These calculated values have been blurred a little, so none is exact.

In the case of Na_Zn-N_O in zincite (zinc monoxide), the (+2/−1) level relative to the valence band maximum from approximate PBE0 is about 1.49 eV.
Approximate r2SCAN+rVV10 with HSE06 band edges predicts the E_c(WTeSe) - E_c(WTe2) for a vertical WTeSe/WTe2 heterostructure of monolayers to be about -0.2 eV.
Evaluating the E_c − E_F at the interface for cubic Pd(111) on a monoclinic V2O5(001) substrate (remark: this method failed a lab check: a barrier's change between two metals on one substrate) with approximate r2SCAN+rVV10 with HSE06 band edges gives 0.38 eV.
With exchange and correlation described by approximate r2SCAN+rVV10, the interface separation energy for Pm-3m NbO(100) on P63/mmc BN(0001) (remark: this method failed a lab check: work of separation) is about 1.16 J m⁻².
At the approximate r2SCAN (VASP, relaxed) level, the Φ_Bn shift for the C-for-Si substitution on the amorphous side of the Ti0.33(Si,Ge)0.67/Si0.5Ge0.5 junction (sample 2, site 2, local environment: 2 Ti, 1 Ge, 2 Si) is about -0.03 eV.
Q: What is the approximate HSE06 metastable (+1/0) level's depth below the conduction band minimum for Li_i-Ba_Hf in m-hafnium(IV) oxide (remark: the host may rearrange around Ba_Hf–Li_i(+1))? A: about 4.4 eV.
For tantalum interstitial migration in rhombohedral lanthanum aluminium oxide (doubly positive, unpaired electrons: 1), the migration barrier in all three dimensions expected from approximate r²SCAN is about 1.48 eV.
We consider the P-for-Si substitution at plane 2, site 1 (4-fold coordinated by Si) in a-Co0.50Si0.50-on-Si contact sample 2, for which the approximate HSE06 (VASP, unrelaxed, k points: 2, spin: True) segregation energy ΔE_seg vs. bulk is -0.7 eV.
For the highest saddle-point energy for solute jumps of V_Si-mediated N_Si diffusion in 4H-carborundum (doubly negative, unpaired electrons: 1), approximate HSE06 yields about 4.3 eV.
The approximate r²SCAN value of the metastable (+2/+1) level relative to the valence band maximum for Hf_Y-Ge_Y in cubic yttrium sesquioxide is 2.77 eV.
Evaluating the metastable (0/−1) level relative to the valence band maximum for the Ga_Al defect in corundum (aluminum(III) oxide) with approximate HSE06 gives 7.7 eV.
With the approximate HSE06 functional, the E_bind (E_F at the VBM, positive = bound) for As_Ge-As_Ge in argutite (germanium(IV) oxide) works out to about -0.26 eV.
For the E_bind (neutral pair from neutral constituents, positive = bound) of Ti_Ga-Sn_Ga in β-gallium sesquioxide (C2/m), approximate HSE06 yields 0.0 eV.
Note on V_Zn-mediated Mg_Zn diffusion in wurtzite zinc monoxide (doubly negative): migration energy barrier E_m parallel to the (0 0 1) plane with approximate HSE06 is 1.42 eV.
Method: approximate r2SCAN+rVV10 with HSE06 band edges; property: E_v(Bi2Te2S) - E_v(Bi2Se3); structure: a rhombohedral Bi2Te2S(0001)/rhombohedral Bi2Se3(0001) junction; value: 0.73 eV.
Approximate HSE06 predicts the E_bind (Mg_Hf^0 + Si_Hf^0 -> (Mg_Hf–Si_Hf)^0, positive = bound) for Si_Hf-Mg_Hf in monoclinic hafnium(IV) oxide (remark: the host may rearrange around Mg_Hf–Si_Hf(0)) to be about 1.09 eV.
The approximate HSE06 prediction for the migration energy barrier E_m parallel to the (0 0 1) plane of titanium interstitial migration in 4H-carborundum (doubly positive, unpaired electrons: 2) is 3.26 eV.
The short answer is that the approximate r2SCAN (VASP, relaxed) Φ_Bn shift for sample 1 of the junction between amorphous Ti0.62(Si,Ge)0.38 and the underlying Si0.5Ge0.5 with one As atom in an interstice of the film (site 3, coordination shell of 3 Ti, 3 Ge and 1 Si) is 0.03 eV.
